Estimates, from a fitted model

Table. ML-estimated Debye temperature Θ_D [K].
Zr(MoS4)2 is 244
CaGe$_2$Rh$_2$ (#139) is 332
Cu0.6In0.2Sn0.184Pb0.016 is 252
Nb$_{1.25}$Ru$_{0.75}$ is 379
B$_3$Lu$_5$ is 261
CsAg$_{0.75}$K$_{0.25}$N$_2$O$_6$ is 185
As$_3$CeV is 277
SrCuSN is 315
AlK$_5$Te$_4$ is 145
Ca$_{0.92}$Ni$_4$Sb$_{8.64}$Hg$_{3.36}$ is 226
Mn$_3$Sb$_7$ is 251
NdSnTi is 255
Nb0.8Ta0.23Se2 is 222
Ag$_3$HHo$_4$Se$_7$ is 207
BiO$_3$Sm is 280
Bi$_2$Sr is 148
Mn$_2$Sb$_4$Si is 258
AsGdS is 319
Ho$_4$PdZn is 200
Na0.6Ca0.4Cu3Ru4O12 is 528
Sc6O7Bi16 is 149
BiCsO$_2$ is 149
Cd$_2$CuInS$_4$ is 241
Au$_3$Tl (#64) is 125
HfNi$_2$Sb is 267
Al$_2$Co$_2$S$_3$Se$_3$ is 295
MgSe$_2$ is 300
Ag$_3$AlCsLu$_3$Sn$_4$ is 202
Eu2AlPd2 is 198
SrCu$_2$As$_{1.38}$Sb$_{0.62}$ is 237
Li$_{0.3}$Ta$_{0.7}$Nb$_{0.3}$S$_2$ is 282
LaMgZn$_4$ is 295